Machine-learning estimates for possibly hypothetical materials (not calculations):

ML-r²SCAN+rVV10 predicts that glassy Ta0.48B0.25Al0.15Zr0.12O0.23N1.21 (remark: a learned potential made the glass) has a mass density of 7.2 g/cm3.